MoB₄ (P6₃/mmc) by ML-r²SCAN -> electrical resistivity at 300 K 12.4 μΩ-cm
In₄MgAu₃ (Pmmm) by ML-r²SCAN -> electrical resistivity at 300 K 13.0 μΩ-cm
Co₃LiB₄C (Amm2) by ML-r²SCAN -> electrical resistivity at 300 K 27.4 μΩ-cm
CoNi₂Si₆ (C2/c) by ML-r²SCAN -> electrical resistivity at 300 K 11.6 μΩ-cm
ZrTa₅C₆ (C2/m) by ML-r²SCAN -> electrical resistivity at 300 K 21.1 μΩ-cm
Ba2Ga2Ge2P (C2/m) by ML-GGA-PBEsol -> electrical resistivity at 300 K 60 μΩ-cm
NbFe₆Ge₆ (P6/mmm) by ML-GGA-PBEsol -> electrical resistivity at 300 K 138 μΩ-cm
BaNi₂Sn₂ (I4/mmm) by ML-PBEsol + SOC -> electrical resistivity at 300 K 36.5 μΩ-cm
KTl2As3Pd2 (P1) by ML-r²SCAN -> electrical resistivity at 300 K 86 μΩ-cm
Ta₂CrSi₂ (P4/mbm) by ML-GGA-PBEsol -> electrical resistivity at 300 K 64 μΩ-cm
Ag₃Bi (Immm) by ML-r²SCAN -> electrical resistivity at 300 K 17.4 μΩ-cm
Ti₅In₂Cu₃ (R-3m) by ML-GGA-PBEsol -> electrical resistivity at 300 K 81 μΩ-cm
ZnFeSnRu (Pm-3m) by ML-r²SCAN -> electrical resistivity at 300 K 26.7 μΩ-cm
EuMn32Cr7 (P2/m) by ML-r²SCAN -> electrical resistivity at 300 K 94 μΩ-cm
AgSi₂ (Pmmn) by ML-r²SCAN -> electrical resistivity at 300 K 16.2 μΩ-cm
Y₂Co₄Si₃P (Cm) by ML-r²SCAN -> electrical resistivity at 300 K 24.6 μΩ-cm